Properties predicted by machine learning for possibly hypothetical materials (not first-principles results).

With ML-r²SCAN+rVV10, we obtain for non-crystalline Hf–Y–Zr–La–O (20 at.% Hf, 8.8 at.% Y, 4.2 at.% Zr, 2.1 at.% La and 64.9 at.% O) (remark: a learned potential made the glass) a formation energy of -3.8 eV/atom. With ML-r²SCAN+rVV10, we obtain for non-crystalline Si–Ca–Y–O (20.3 at.% Si, 11.5 at.% Ca, 6.5 at.% Y and 61.8 at.% O) (remark: a learned potential made the glass) a formation energy of -3.3 eV/atom. With ML-r²SCAN+rVV10, we obtain for non-crystalline Si–La–B–O–N (23.8 at.% Si, 6.8 at.% La, 5.4 at.% B, 60.1 at.% O and 3.8 at.% N) (remark: a learned potential made the glass) a formation energy of -2.9 eV/atom. With ML-r²SCAN+rVV10, we obtain for non-crystalline GeSiAs (atomic ratio Ge:Si:As = 36:20:44) (remark: a learned potential made the glass) a formation energy of 0.0 eV/atom. Calculations on non-crystalline GaGeTe (atomic ratio Ga:Ge:Te = 38:35:27) with ML-r²SCAN+rVV10 (remark: a learned potential made the glass) yield a formation energy of 0.0 eV/atom. Calculations on amorphous Si52Ca48 oxynitride with 63% N with ML-r²SCAN+rVV10 (remark: a learned potential made the glass) yield a formation energy of -2.0 eV/atom. Calculations on non-crystalline PTeSe (atomic ratio P:Te:Se = 4:51:45) with ML-r²SCAN+rVV10 (remark: a learned potential made the glass) yield a formation energy of 0.1 eV/atom. Calculations on non-crystalline Si–Y–La–Al–O (17.2 at.% Si, 8.4 at.% Y, 5.9 at.% La, 5.1 at.% Al and 63.4 at.% O) with ML-r²SCAN+rVV10 (remark: a learned potential made the glass) yield a formation energy of -3.4 eV/atom. Calculations on non-crystalline Zr–Ba–O (24 at.% Zr, 14.1 at.% Ba and 62 at.% O) with ML-r²SCAN+rVV10 (remark: a learned potential made the glass) yield a formation energy of -3.5 eV/atom. Calculations on amorphous Si36Ta35B29 oxide with ML-r²SCAN+rVV10 (remark: a learned potential made the glass) yield a formation energy of -2.9 eV/atom. With ML-r²SCAN+rVV10, we obtain for amorphous Ta63Ga28Co9 oxide (remark: a learned potential made the glass) a formation energy of -2.7 eV/atom. With ML-r2SCAN meta-GGA, we obtain for a-FeHfSi (atomic ratio Fe:Hf:Si = 76:13:11) (remark: a learned potential made the glass) a formation energy of 0.0 eV/atom. Calculations on a-IrTa (atomic ratio Ir:Ta = 89:11) with ML-r2SCAN meta-GGA (remark: a learned potential made the glass) yield a formation energy of 0.0 eV/atom. Calculations on non-crystalline La–Hf–Al–O (16.6 at.% La, 11 at.% Hf, 10.2 at.% Al and 62.2 at.% O) with ML-r²SCAN+rVV10 (remark: a learned potential made the glass) yield a formation energy of -3.6 eV/atom. Calculations on non-crystalline GeSiSe (atomic ratio Ge:Si:Se = 15:12:73) with ML-r²SCAN+rVV10 (remark: a learned potential made the glass) yield a formation energy of -0.2 eV/atom. Calculations on amorphous Sb39Ge6Se48Te7 with ML-r²SCAN+rVV10 (remark: a learned potential made the glass) yield a formation energy of -0.1 eV/atom. Calculations on non-crystalline In–Sn–Ga–O (16.4 at.% In, 14.1 at.% Sn, 6.7 at.% Ga and 62.8 at.% O) with ML-r²SCAN+rVV10 (remark: a learned potential made the glass) yield a formation energy of -1.8 eV/atom. With ML-r²SCAN+rVV10, we obtain for amorphous B52Zn33Ga15 oxide (remark: a learned potential made the glass) a formation energy of -2.2 eV/atom. Calculations on non-crystalline Sn–Ge–Al–In–O (19.5 at.% Sn, 6.6 at.% Ge, 5.6 at.% Al, 3.1 at.% In and 65.2 at.% O) with ML-r²SCAN+rVV10 (remark: a learned potential made the glass) yield a formation energy of -1.9 eV/atom. With ML-r²SCAN+rVV10, we obtain for amorphous Nb47Si37Al16 oxide (remark: a learned potential made the glass) a formation energy of -2.9 eV/atom. Calculations on non-crystalline Ge–Te–Ti–Al–O (21.8 at.% Ge, 6.4 at.% Te, 4 at.% Ti, 1.3 at.% Al and 66.4 at.% O) with ML-r²SCAN+rVV10 (remark: a learned potential made the glass) yield a formation energy of -1.8 eV/atom. Calculations on non-crystalline Te–Ge–Zr–O (24.7 at.% Te, 5.3 at.% Ge, 3.3 at.% Zr and 66.7 at.% O) with ML-r²SCAN+rVV10 (remark: a learned potential made the glass) yield a formation energy of -1.4 eV/atom. Calculations on non-crystalline Si–K–Ti–Na–O (17.7 at.% Si, 12.7 at.% K, 6.8 at.% Ti, 5.1 at.% Na and 57.8 at.% O) with ML-r²SCAN+rVV10 (remark: a learned potential made the glass) yield a formation energy of -2.8 eV/atom. Calculations on non-crystalline La–Y–O–N (36.2 at.% La, 8.5 at.% Y, 31.5 at.% O and 23.8 at.% N) with ML-r²SCAN+rVV10 (remark: a learned potential made the glass) yield a formation energy of -2.6 eV/atom.